# Estimates from a network trained on simulations for known or invented materials (not simulated directly)

compound  symmetry  functional  average sound velocity [km/s]
cubic CaGeF₆  No. 225  ML-DFT (r2SCAN)  3.58
orthorhombic Hf₅B₂CTe₂  No. 47  ML-DFT (r2SCAN)  3.12
Ba4GaAg3  P4mm  ML-DFT (r2SCAN)  1.62
tetragonal TaTiPd₃Pt₈Au₃  No. 139  ML-DFT (r2SCAN)  2.14
SrCuW2O8  P-1  ML-DFT (r2SCAN)  2.74
Sc5Co4Ni  P4/mmm  ML-DFT (r2SCAN)  3.79
triclinic Y₂Mg₂Ga₁₁Co₃  No. 2  ML-DFT (r2SCAN)  3.13
monoclinic KAm₂F₈  No. 12  ML-DFT (r2SCAN)  2.28
monoclinic tin sesquioxide  No. 12  ML-DFT (r2SCAN)  2.48
cubic MgNiRuSn  No. 216  ML-DFT (r2SCAN)  3.15
monoclinic BaSc₂Si₃O₁₀  No. 11  ML-DFT (r2SCAN)  4.24
Ta3In2AgPt3  Fmm2  ML-DFT (r2SCAN)  2.38
rhombohedral Rb₆RuF₁₂  No. 148  ML-DFT (r2SCAN)  1.67
monoclinic Mg₄ScFe₅Cu  No. 8  ML-DFT (r2SCAN)  3.38
orthorhombic W₃CrGa₃  No. 63  ML-DFT (r2SCAN)  3.02
tetragonal PtAg₃Y₄  No. 123  ML-DFT (r2SCAN)  2.25
tetragonal Nb₄V₁₀Zn₃Ga₇  No. 99  ML-DFT (r2SCAN)  3.58
hexagonal Ti₂CoMo₃  No. 194  ML-DFT (r2SCAN)  3.08
Sc2TiGe9  P4/mmm  ML-DFT (r2SCAN)  2.46
triclinic La₂ScAu₂  No. 1  ML-DFT (r2SCAN)  1.46
SrCa2Pd2Al7  R-3m  ML-DFT (r2SCAN)  3.91
SrLa2Au9  R-3m  ML-DFT (r2SCAN)  1.37
cubic Ca₆HfVSb₆  No. 198  ML-r2SCAN+rVV10  2.62
tetragonal MgRuTaO₆  No. 102  ML-DFT (r2SCAN)  4.17